A fitted model's guesses for known or invented materials (not simulated directly):

SbPdNi2 (Pnma) by ML-r2SCAN+rVV10 → bulk modulus K 175 GPa
Nb2MnRh5 (Pbam, #55) by ML-r²SCAN → ħω_p 3.37 eV